# Neural-network predictions for real and hypothetical materials (not calculations)

triclinic K4Rb6Th5As10O40 (No. 1), T = 300 K by ML-r2SCAN → Γ_4ph as a percentage of Γ_total for heat-carrying phonons 22.9
orthorhombic strontium antimonide Sr3Sb4 (No. 43), T = 300 K by ML-r2SCAN+rVV10 → Γ_4ph as a percentage of Γ_total for heat-carrying phonons 5.75
hexagonal La3AgSiS7 (No. 173), T = 300 K by ML-r2SCAN → Γ_4ph as a percentage of Γ_total for heat-carrying phonons 5.19
orthorhombic SrGeSe3 (No. 64), T = 300 K by ML-r2SCAN+rVV10 → Γ_4ph as a percentage of Γ_total for heat-carrying phonons 12.8
monoclinic BaSrGeOF6 (No. 9), T = 300 K by ML-r2SCAN → Γ_4ph as a percentage of Γ_total for heat-carrying phonons 14.8
trigonal CaSbAsO6 (No. 163), T = 300 K by ML-r2SCAN → Γ_4ph as a percentage of Γ_total for heat-carrying phonons 3.23
orthorhombic yttrium bismuth oxide YBiO3 (No. 62), T = 300 K by ML-r2SCAN → Γ_4ph as a percentage of Γ_total for heat-carrying phonons 8.4
Lu7NbZn2Ge3O21 (P21/c), at 300 K by ML-r2SCAN → Γ_4ph as a percentage of Γ_total for heat-carrying phonons 8.7
monoclinic magnesium zinc sulfide Mg3ZnS4 (No. 7), T = 300 K by ML-r2SCAN+rVV10 → Γ_4ph as a percentage of Γ_total for heat-carrying phonons 8.7
rhombohedral Li3LaCrAgSe5 (No. 160), T = 300 K by ML-r2SCAN → Γ_4ph as a percentage of Γ_total for heat-carrying phonons 20.2
triclinic Mg2Al2Ga2SnGeAs8 (No. 2), T = 300 K by ML-r2SCAN → Γ_4ph as a percentage of Γ_total for heat-carrying phonons 8.4
monoclinic Na3GaB4O9 (No. 11), T = 300 K by ML-r2SCAN → Γ_4ph as a percentage of Γ_total for heat-carrying phonons 12.0
rhombohedral zirconium tin oxide ZrSnO3 (No. 148), T = 300 K by ML-r2SCAN+rVV10 → Γ_4ph as a percentage of Γ_total for heat-carrying phonons 4.83
tetragonal magnesium chromium indium oxide MgCrInO4 (No. 91), T = 300 K by ML-r2SCAN+U → Γ_4ph as a percentage of Γ_total for heat-carrying phonons 2.49
magnesiotaaffeite-2N'2S (Mg3BeAl8O16), T = 300 K by ML-r2SCAN → Γ_4ph as a percentage of Γ_total for heat-carrying phonons 1.91
orthorhombic calcium cadmium oxide Ca3CdO4 (No. 47), T = 300 K by ML-r2SCAN → Γ_4ph as a percentage of Γ_total for heat-carrying phonons 9.5
Lu3CO3 (C2/m), at 300 K by ML-r2SCAN → Γ_4ph as a percentage of Γ_total for heat-carrying phonons 6.1
Li3Mg12FeO16 (Im-3m), at 300 K by ML-r2SCAN+U → Γ_4ph as a percentage of Γ_total for heat-carrying phonons 5.76
tetragonal radium zinc fluoride RaZnF4 (No. 88), T = 300 K by ML-r2SCAN → Γ_4ph as a percentage of Γ_total for heat-carrying phonons 21.9
monoclinic CsP4N7 (No. 15), T = 300 K by ML-r2SCAN → Γ_4ph as a percentage of Γ_total for heat-carrying phonons 6.2
rhombohedral HfTa(VO4)3 (No. 161), T = 300 K by ML-r2SCAN → Γ_4ph as a percentage of Γ_total for heat-carrying phonons 38.2
monoclinic Fe(TeO3)F (No. 14), T = 300 K by ML-r2SCAN+U → Γ_4ph as a percentage of Γ_total for heat-carrying phonons 5.80
trigonal BaVTeO6 (No. 163), T = 300 K by ML-r2SCAN → Γ_4ph as a percentage of Γ_total for heat-carrying phonons 5.60
orthorhombic scandium gallium telluride Sc3GaTe6 (No. 36), T = 300 K by ML-r2SCAN → Γ_4ph as a percentage of Γ_total for heat-carrying phonons 6.3